Surrogate-model predictions for real and hypothetical materials (not calculations):

ML-r²SCAN run on Ir2LaNb2 (P4/nmm, no. 129) finished: bulk modulus B_0 = 168 GPa
ML-r2SCAN+rVV10 run on Al2Co2Te5 (P6_3/mmc, no. 194) finished: bulk modulus B_0 = 38 GPa
ML-r²SCAN run on CaFe5 (P6/mmm, no. 191) finished: bulk modulus B_0 = 102 GPa
ML-r²SCAN run on TaMnPt2 (P4/mmm) finished: bulk modulus B_0 = 226 GPa
ML-r²SCAN run on Cu10Ga3Rh5Sc18 (Pm-3, no. 200) finished: bulk modulus B_0 = 105 GPa
ML-r²SCAN run on CaCuGa6 (P4/mmm) finished: bulk modulus B_0 = 72 GPa
ML-r²SCAN run on YMg3Zn8 (R3m) finished: bulk modulus B_0 = 75 GPa
ML-r2SCAN+rVV10 run on AgGeLaTe3 (Pmn2_1, no. 31) finished: bulk modulus B_0 = 42 GPa
ML-r²SCAN run on InScTe2 (R3m, no. 160) finished: bulk modulus B_0 = 30 GPa
ML-r²SCAN run on Au3Na5O12Rh4 (P-1, no. 2) finished: bulk modulus B_0 = 102 GPa
ML-GGA-PBEsol run on NbHf2N3 (Immm) finished: bulk modulus B_0 = 299 GPa
ML-r2SCAN+rVV10 run on As3Cs2Mo3 (P-6m2, no. 187) finished: bulk modulus B_0 = 41 GPa
ML-GGA-PBEsol run on WNi4Pt4 (I4/mmm) finished: bulk modulus B_0 = 271 GPa
ML-r²SCAN run on Al2GeLa8 (C2/m, no. 12) finished: bulk modulus B_0 = 37 GPa
ML-r²SCAN run on CuO3Si (P2_1/c, no. 14) finished: bulk modulus B_0 = 116 GPa
ML-r2SCAN+U+rVV10 run on Mo7OF18 (P-1) finished: bulk modulus B_0 = 40 GPa
ML-r2SCAN+U run on Cr2O6Sr (Cmcm, no. 63) finished: bulk modulus B_0 = 54 GPa
ML-r²SCAN run on Mg3Ni4Ge4 (Immm) finished: bulk modulus B_0 = 111 GPa
ML-r2SCAN+U run on B2CrO6Sn (P-1, no. 2) finished: bulk modulus B_0 = 159 GPa
ML-r2SCAN+rVV10 run on Mg6V9Ge5N5 (I-4m2) finished: bulk modulus B_0 = 129 GPa
ML-GGA-PBEsol run on Y4Al4CoMo3C4 (Pm) finished: bulk modulus B_0 = 129 GPa
ML-r²SCAN run on Cl2In2Si3Sn3 (C2/m, no. 12) finished: bulk modulus B_0 = 31 GPa
ML-r²SCAN run on BrHoO3Se (Pnma, no. 62) finished: bulk modulus B_0 = 42 GPa
ML-r²SCAN run on Al15C8Re (P3m1, no. 156) finished: bulk modulus B_0 = 145 GPa
ML-r²SCAN run on In3ReO8 (C2) finished: bulk modulus B_0 = 134 GPa
ML-r²SCAN run on Au2Ru6Zn (P-62m, no. 189) finished: bulk modulus B_0 = 225 GPa
ML-r²SCAN run on Na2S3Zr (C2/m, no. 12) finished: bulk modulus B_0 = 47 GPa
ML-r²SCAN run on Ga3Ho2Si (P6/mmm, no. 191) finished: bulk modulus B_0 = 91 GPa
ML-DFT-LDA run on Ba2Ge2Ni (C2/m, no. 12) finished: bulk modulus B_0 = 42 GPa
ML-r2SCAN+rVV10 run on AsBi3Cr4 (I-42m, no. 121) finished: bulk modulus B_0 = 60 GPa
ML-r²SCAN run on Mo4PdRh6 (C2/m) finished: bulk modulus B_0 = 278 GPa
ML-r²SCAN run on LaBiO2S (P21/m) finished: bulk modulus B_0 = 73 GPa